| Formula | Space group | System | Theory | Remark | Result |
|---|---|---|---|---|---|
| hexagonal La2YMg6 | P6/mmm | (11-28) slab | ML-r²SCAN | - | surface energy σ 0.89 J/m^2 |
| In(101) deposited on SnO2(101) | - | - | ML-r²SCAN+rVV10 | this method failed a lab check | interfacial cleavage energy 1.40 J/m^2 |
| rhombohedral Mg3MoO6 | R-3 | interstitial molybdenum (Mo_i) | ML-r²SCAN with HSE06 band edges | further charges may be stable | (1+/0) level relative to the valence band maximum 3.61 eV |
| triclinic La2CF | P1 | - | ML-r²SCAN | - | intraband plasma frequency 2.12 eV |
| osmium in nickel at 500 K | - | - | ML-r²SCAN | - | GB segregation free energy -0.16 eV |
| As(01-12)/Bi2Se3 monolayer | - | - | ML-r²SCAN+rVV10 | - | unrelaxed work of separation W_sep 0.33 J/m^2 |
| tetragonal CrRhPt | I4mm | - | ML-revTPSS | - | E_form -0.17 eV per atom |
| PdSi on a CdSe(0001) substrate | - | - | ML-r²SCAN | - | interface energy E_int 0.71 J/m^2 |